compound & space group & functional & transverse sound speed [km/s] \\
\hline
Ir2AuHf & I4mm & ML-r2SCAN & 2.29 \\
K5LiGe2O7 & P21/c & ML-r2SCAN & 2.64 \\